Estimates, from a fitted model

Al$_{0.84}$B$_{0.16}$N exhibits an ML-estimated thermal conductivity of 21 W/(m K).